ML-HSE06 with spin–orbit coupling predicts that In0.125Ga0.875As0.3125Sb0.6875/Hg0.5Cd0.5S on InP(001) (remark: this method failed a lab check) has a valence band offset of In0.125Ga0.875As0.3125Sb0.6875 with respect to Hg0.5Cd0.5S of 1.46 eV.
ML-HSE06 with spin–orbit coupling gives the In0.5625Al0.4375As0.125P0.875–In0.8125Al0.1875As0.9375P0.0625 heterointerface on InAs(001) (remark: this method failed a lab check) a valence band offset of In0.5625Al0.4375As0.125P0.875 with respect to In0.8125Al0.1875As0.9375P0.0625 of -0.18 eV.
ML-HSE06 with spin–orbit coupling predicts that the GaAs–ZnSe0.9375S0.0625 heterointerface on GaAs(001) (remark: this method failed a lab check) has a valence band offset of GaAs with respect to ZnS0.0625Se0.9375 of 0.92 eV.
ML-HSE06 with spin–orbit coupling gives Al0.3125Ga0.6875As/In0.25Ga0.75Sb on InAs(001) (remark: this method failed a lab check) a valence band offset of Al0.3125Ga0.6875As with respect to In0.25Ga0.75Sb of -0.55 eV.